Mn$_{21}$CsP$_7$N$_8$ (Pm, monoclinic), nitrogen–phosphorus anti-site defect pair, charge: 0 / ML-r²SCAN / swap energy ΔE$_{swap}$ for two nearby atoms: 1.7 eV
TiSi$_3$ (P2$_1$/c, monoclinic), titanium–silicon anti-site defect pair, charge: 0 / ML-r²SCAN / swap energy ΔE$_{swap}$ for two nearby atoms: 3.2 eV
RhY (Pm$\bar{3}$m, cubic), rhodium–yttrium anti-site defect pair, charge: 0 / ML-r²SCAN / swap energy ΔE$_{swap}$ for two nearby atoms: 4.3 eV
MnRaAsF (P4/nmm, tetragonal), arsenic–manganese anti-site defect pair, charge: 0 / ML-r²SCAN / swap energy ΔE$_{swap}$ for two nearby atoms: 6.1 eV
In$_3$CuSi$_2$ (C2/m, monoclinic), silicon–copper anti-site defect pair, charge: 0 / ML-r²SCAN / swap energy ΔE$_{swap}$ for two nearby atoms: 0.9 eV
CScN$_2$ (P2$_1$/m, monoclinic), scandium–carbon anti-site defect pair, charge: 0 / ML-r²SCAN / swap energy ΔE$_{swap}$ for two nearby atoms: 4.6 eV
Al$_2$TeSe$_4$ (I4/m, tetragonal), tellurium–aluminum anti-site defect pair, charge: 0 / ML-r²SCAN+rVV10 / swap energy ΔE$_{swap}$ for two nearby atoms: 2.7 eV
Mo$_3$SrS$_4$ (P$\bar{1}$, triclinic), molybdenum–strontium anti-site defect pair, charge: 0 / ML-r²SCAN+rVV10 / swap energy ΔE$_{swap}$ for two nearby atoms: 4.9 eV
MgV2O3 (I4/mmm), V and Mg on each other's sites, charge: 0 / ML-r²SCAN+U / swap energy ΔE$_{swap}$ for two nearby atoms: 1.0 eV
Os3Se8 (R-3), Os and Se on each other's sites, charge: 0 / ML-r²SCAN / swap energy ΔE$_{swap}$ for two nearby atoms: 4.2 eV
Sn$_6$Fe$_2$Cr$_4$Ba$_3$ (P1, triclinic), iron–tin anti-site defect pair, charge: 0 / ML-r²SCAN / swap energy ΔE$_{swap}$ for two nearby atoms: 1.4 eV
NbSc$_9$Mg$_6$La$_2$Sr$_3$ (P1, triclinic), niobium–lanthanum anti-site defect pair, charge: 0 / ML-r²SCAN / swap energy ΔE$_{swap}$ for two nearby atoms: 0.8 eV
AlTa$_2$ (I4/mmm, tetragonal), aluminum–tantalum anti-site defect pair, charge: 0 / ML-r²SCAN / swap energy ΔE$_{swap}$ for two nearby atoms: 1.1 eV
WBi$_2$Ba$_3$O$_9$ (P$\bar{3}$c1, trigonal), bismuth–barium anti-site defect pair, charge: 0 / ML-r²SCAN / swap energy ΔE$_{swap}$ for two nearby atoms: 1.5 eV
MgRb$_2$O$_2$ (Pbcn, orthorhombic), magnesium–rubidium anti-site defect pair, charge: 0 / ML-r²SCAN / swap energy ΔE$_{swap}$ for two nearby atoms: 2.1 eV
Gd$_2$GeO$_5$ (P2$_1$/c, monoclinic), gadolinium–germanium anti-site defect pair, charge: 0 / ML-r²SCAN / swap energy ΔE$_{swap}$ for two nearby atoms: 3.7 eV